Estimates for ideal, clean interfaces

crystal  theory  remark  work of separation [J m⁻²]
BaNbO3(110) [Pm-3m] deposited on LaS(100) [Fm-3m]  surrogate r2SCAN+rVV10  -  1.11
PrMg(110) [Pm-3m] deposited on Ni2Ge(100) [Pnma]  surrogate r2SCAN+rVV10  -  2.72
Co(10-10) [P63/mmc] deposited on AlTi4N3(0001) [P63/mmc]  surrogate r2SCAN+rVV10  -  5.27
Ni2Ge(001) [Pnma] deposited on CdZnTe2(112) [P-4m2] [zincblende (110)]  surrogate r2SCAN+rVV10  this method failed a lab check: work of separation  1.67
Fm-3m InTe(111) on R-3m Th3N4(0001)  surrogate r2SCAN+rVV10  this method failed a lab check: work of separation  0.68
Mo2B(001) [I4/mcm] deposited on MgBr2(0001) [P-3m1]  surrogate r2SCAN+rVV10  this method failed a lab check: work of separation  0.32
Mg2Si(111) [Fm-3m] deposited on InN(0001)B [P63mc]  surrogate r2SCAN+rVV10  -  1.93
Al3Sc(111) on a γ-LiAlO2-structured LiAlO2(100) substrate  surrogate r2SCAN+rVV10  this method failed a lab check: a work of adhesion's change between two substrates  0.78
Co(0001) [P63/mmc] deposited on TiC(100) [Fm-3m]  surrogate r2SCAN+rVV10  -  3.47
V3Sb(111) [Pm-3n] deposited on ZrSiO4(100) [I41/amd]  surrogate r2SCAN+rVV10  this method failed a lab check: work of separation  1.56
DyH2(110) [Fm-3m] deposited on Mo2C(010) [Pbcn]  surrogate r2SCAN+rVV10  -  2.81
ScGe(111) [Cmcm] deposited on ZrN(100) [Fm-3m]  surrogate r2SCAN+rVV10  -  1.86
YGa2(0001) [P6/mmm] deposited on SiC(110) [F-43m]  surrogate r2SCAN+rVV10  this method failed a lab check: work of separation  2.93
WN(10-10) [P-6m2] deposited on K2S3(010) [Cmc21]  surrogate r2SCAN+rVV10  this method failed a lab check: work of separation  0.62
Pm-3m LuPd(110) on Fd-3m YNi2(100)  surrogate r2SCAN+rVV10  -  2.94
Im-3m Nb(110) on P42/mnm SnO2(100)  surrogate r2SCAN+rVV10  this method failed a lab check: work of separation  4.41
MnIr(101) [P4/mmm] deposited on Ta3AlC2(0001) [P63/mmc]  surrogate r2SCAN+rVV10  -  5.01
TiAl(101) on Na2O(110) (antifluorite structure)  surrogate r2SCAN+rVV10  this method failed a lab check: a work of adhesion's change between two substrates  1.38
Cu3Al(001) [Pmmn] deposited on LiTl(111) [Pm-3m]  surrogate r2SCAN+rVV10  -  1.92
YNi2(111) [Fd-3m] deposited on Ni3Se2(10-11) [R32]  surrogate r2SCAN+rVV10  -  2.51
Hf2Te(001) [C2/m] deposited on La2O3(01-11) [P-3m1]  surrogate r2SCAN+rVV10  this method failed a lab check: work of separation  1.29
Fd-3m HfMo2(111) on P6/mmm ScB2(10-11)  surrogate r2SCAN+rVV10  -  4.48
BiPO4(10-10) [P3121] deposited on Ag2GeS3(100) [Cmc21]  surrogate r2SCAN+rVV10  -  0.4
Hf(10-11) [P63/mmc] deposited on InPO4(112) [Cmcm]  surrogate r2SCAN+rVV10  this method failed a lab check: work of separation  2.96
Pnma GeS(001) on P4/mmm K2PdCl4(201)  surrogate r2SCAN+rVV10  -  0.36
Cmcm YGe(001) on F-43m BeTe(111)A  surrogate r2SCAN+rVV10  this method failed a lab check: work of separation  1.24
TmTl(111) [Pm-3m] deposited on V2GaC(0001) [P63/mmc]  surrogate r2SCAN+rVV10  -  2.97
P4132 Mo3Al2C(100) on Pm-3m VTc(100)  surrogate r2SCAN+rVV10  -  6.13
Na3As(0001) [P63/mmc] deposited on YOF(0001) [R-3m]  surrogate r2SCAN+rVV10  -  0.33
MoO2(10-1) [P21/c] deposited on Dy(10-10) [P63/mmc]  surrogate r2SCAN+rVV10  -  3.82
As(0001) [R-3m] deposited on ZrB2(0001) [P6/mmm]  surrogate r2SCAN+rVV10  -  2.15
Ti2AlC(0001) [P63/mmc] deposited on Th3Sb4(110) [I-43d]  surrogate r2SCAN+rVV10  this method failed a lab check: work of separation  2.63